Surrogate-model predictions

ScS(100) (Fm-3m)/HfC(100) (Fm-3m) junction; surrogate r²SCAN+rVV10; work of separation: 1.05 J/m²